Properties predicted by machine learning for known or invented materials

Formula; Symmetry; Method; Formation energy from the elements [eV/atom]
Ba2Ca3Zn2Ga5Cu3; Imm2; ML-r²SCAN; -0.34
Sc6Mn2Sb; Immm; ML-r²SCAN; -0.26
Cr3Bi2B5; Cmcm; ML-r²SCAN+rVV10; -0.16
Ga4Cu3Mg; Pmmm; ML-r²SCAN; -0.04
La2ScPd7S2; Fmmm; ML-r²SCAN; -1.04
Zr2SiAs3Ru2; P2/m; ML-r²SCAN; -0.78
Mg25Zn14Pt16Rh5; P4/mmm; ML-r²SCAN; -0.66
RbHf4N5; P63/mmc; ML-r²SCAN; -1.69
La3Sc2Bi5S3O4; R-3m; ML-r²SCAN+rVV10; -2.25
Yb2Cu3(TeO3)4F4; P-1; ML-r²SCAN+U+rVV10; -1.88
NiCuAl2; P4/mmm; ML-r²SCAN; -0.45
Pb6B10O21; P-1; ML-r²SCAN+U; -2.25
Y10Ge3As3; P-62m; ML-r²SCAN; -1.10
C10H14DyN3O10; P-1; ML-r²SCAN+rVV10; -0.86
Hf12Mg2Be12Ga3N17; Pm-3m; ML-r²SCAN; -1.26
GdTa2VTc3O9; P321; ML-r²SCAN; -2.40